Estimated by a model fitted to DFT

{"compound": "wurtzite GaN", "space_group": "P63mc", "system": "Be on Ga's site next to Te on N's site", "method": "ML-predicted HSE06 hybrid DFT", "binding energy of the complex (energy cost of separating the pair) for E_F at midgap [eV]": 1.55}
{"compound": "HfSiO4", "space_group": "I41/amd", "system": "As on Si's site next to interstitial H", "method": "surrogate HSE06 hybrid DFT", "binding energy of the complex (energy cost of separating the pair) for As_Si (q = -1) + H_i (q = -1) → (As_Si–H_i) (q = -2) [eV]": 0.41}
{"compound": "zincblende indium monophosphide", "system": "chlorine-hydrogen pair (Cl_i–H_i)", "method": "ML-predicted HSE06 hybrid DFT", "binding energy of the complex (energy cost of separating the pair) for E_F at the CBM [eV]": 0.9}
{"compound": "c-indium sesquioxide", "system": "gallium-beryllium pair (Ga_In–Be_i)", "method": "surrogate HSE06 hybrid DFT", "binding energy of the complex (energy cost of separating the pair) for Ga_In (q = 0) + Be_i (q = +2) → (Ga_In–Be_i) (q = +2) [eV]": 0.4}
{"compound": "wurtzite ZnO", "system": "pair made of an O monovacancy and a B substitutional on Zn", "method": "surrogate HSE06 hybrid DFT", "binding energy of the complex (energy cost of separating the pair) for B_Zn (q = +1) + V_O (q = +2) → (B_Zn–V_O) (q = +3) [eV]": -0.05}
{"compound": "quartz (silicon(IV) oxide)", "space_group": "No. 154", "system": "yttrium-hydrogen pair (Y_Si–H_i)", "method": "ML-predicted HSE06 hybrid DFT", "binding energy of the complex (energy cost of separating the pair) for E_F at the CBM [eV]": -0.48}
{"compound": "HfZrO4", "space_group": "Pc", "system": "Cu on Zr's site next to Y on Zr's site, an ordered alloy", "method": "estimated HSE06 hybrid DFT", "binding energy of the complex (energy cost of separating the pair) for neutral defects [eV]": 0.95}
{"compound": "carbon", "space_group": "No. 227", "system": "gallium-lithium pair (Ga_C–Li_i)", "method": "estimated HSE06 hybrid DFT", "binding energy of the complex (energy cost of separating the pair) for E_F at the VBM [eV]": 1.22}
{"compound": "β-trisilicon tetranitride", "space_group": "No. 176", "system": "lithium-antimony pair (Li_Si–Sb_Si)", "method": "ML-HSE06 hybrid DFT", "binding energy of the complex (energy cost of separating the pair) for Li_Si (q = -3) + Sb_Si (q = -1) → (Li_Si–Sb_Si) (q = -4) [eV]": -0.83}
{"compound": "monoclinic hafnium dioxide", "system": "molybdenum-fluorine pair (Mo_Hf–F_i)", "method": "surrogate HSE06 hybrid DFT", "binding energy of the complex (energy cost of separating the pair) for Mo_Hf (q = 0) + F_i (q = -1) → (Mo_Hf–F_i) (q = -1) [eV]": 0.07}
{"compound": "h-boron nitride", "space_group": "No. 194", "system": "magnesium-selenium pair (Mg_B–Se_N)", "method": "estimated HSE06 hybrid DFT", "binding energy of the complex (energy cost of separating the pair) for neutral defects [eV]": 4.97}
{"compound": "β-gallia", "space_group": "No. 12", "system": "molybdenum-molybdenum pair (Mo_Ga–Mo_Ga)", "method": "ML-predicted HSE06 hybrid DFT", "binding energy of the complex (energy cost of separating the pair) for Mo_Ga (q = +1) + Mo_Ga (q = +2) → (Mo_Ga–Mo_Ga) (q = +3) [eV]": -0.65}